Predictions of a model fitted to DFT for possibly hypothetical materials (not simulated directly)

According to ML-r2SCAN+rVV10, KTaPS₅ (No. 12) has a conduction-band density-of-states effective mass of 3.2 mₑ.
At the ML-r2SCAN level, Ba₂CuAu (No. 26) shows a lowest bare plasma energy over all polarisations of 2.15 eV.